README: all listed values are machine-learned estimates of what the stated method would give and should not be cited as calculations or measurements. Some random noise has been added.

For Re(0001)/MoO$_{2}$(010) with 8.7e14 F atoms per square centimetre between film and substrate (remark: this method has passed no lab check, and failed one on pairs that react), the estimated r2SCAN+rVV10 relaxed separation work (lower of the values for leaving the impurity on the film or on the substrate) is about 2.1 J m⁻².
Here the trap binding energy (last interstitial only, all species neutral, positive if trapped) for the defect in diamond cubic Si made by adding the Mn_i defect to a complex of one vacancy and two As on adjoining lattice sites is given by estimated hybrid DFT (HSE06) as about 3.0 eV.
Method: estimated DFT (r2SCAN); property: segregation energy (energy change on moving the dopant from inside the semiconductor to its most stable interface site); structure: an extra Pd atom between lattice sites at the interface between TiSi$_{2}$ (C54) and SiGe(110) (remark: an idealized interface); value: -1.7 eV.
If estimated DFT (r2SCAN) is used for the Sb-on-Si substitution at the interface that Si(100) forms with Ti$_{2}$Cu$_{3}$ (remark: an idealized interface), the resulting interfacial segregation energy is -1.0 eV.
Within the estimated DFT (r2SCAN) approximation, the segregation energy (negative when the best interface site is more stable than a site inside the semiconductor) for a single Al interstitial located at the Si(111)/TaRu (relaxed from COD 1523017) boundary (remark: an idealized interface) takes the value about -2.10 eV.
In the estimated DFT (r2SCAN) description of a film of W(110) on NbB(010) with S at a dose of 1.2e15 cm^-2 at the interface (remark: not checked against measurements), the relaxed interfacial work of separation is 1.9 J m⁻².
For a system consisting of a film of RuAl(110) on YF$_{3}$(111) with N at 9.2 atoms per nm² at the interface (remark: not checked against measurements), the estimated DFT (r2SCAN) impurity-modified work of separation is 0.6 J m⁻².
For a complex of an interstitial C atom and an interstitial Hf atom in zinc-blende ZnTe, estimated hybrid DFT (HSE06) gives the binding energy (positive if they attract) (between neutral defects) as about 3.9 eV.
At the estimated hybrid DFT (HSE06) level, the pairing energy (neutral pair from neutral constituents, isolated defects minus complex) for the Ta interstitial neighboring substitutional B in silicon (Si) is about 1.71 eV.
The estimated hybrid DFT (HSE06) binding energy (energy released on pairing) for neutral pair from neutral constituents for a complex of a substitutional chlorine impurity at the oxygen site and a nitrogen interstitial in theta-aluminum oxide is 2.5 eV.
Within estimated DFT (r2SCAN), the impurity-modified work of separation for the Sr(001)/LaScO$_{3}$(100) boundary decorated with 5.8e14 atoms/cm² of F (remark: not checked against measurements) comes to 1.0 J m⁻².
Note that the estimated DFT (r2SCAN) segregation energy (energy change on moving the dopant from inside the semiconductor to its most stable interface site) for the F interstitial at the Ge(110) face beneath a layer of Ni$_{3}$Si (remark: an idealized interface) is -0.9 eV.
Within estimated DFT (r2SCAN), the work of separation (relaxed, with the impurity staying on whichever surface gives the lower energy) for an interface holding 2.1 atoms of Cl per square nanometre between Os(0001) and Pt-terminated PtCoO$_{2}$(0001) (remark: not checked against measurements) comes to about 3.1 J m⁻².
Our estimated r2SCAN+rVV10 estimate of the relaxed work of adhesion for the Pt(111)/α-cristobalite-structured SiO$_{2}$(101) junction incorporating S at 1/3 monolayer coverage (remark: this method failed a lab check: a work of adhesion's change between two substrates) is 0.4 J m⁻².
